Surrogate-model predictions

We ran ML-estimated r²SCAN+rVV10 on the cubic LuNiSb(110)/monoclinic BaBiO3(010) interface and found that its interface separation energy is 3.01 J m-2.
When the monoclinic CoGe(001)/cubic LuPd(110) interface is calculated with ML-estimated r²SCAN+rVV10, the interface separation energy is 3.26 J m-2.